Calculated results with some random noise added

Calculations on the Ti–O complex (Ti_Hf–O_i) in ferroelectric orthorhombic HfO2 with approximate HSE06 yield a (2+/0) transition level above the valence band of 1.09 eV.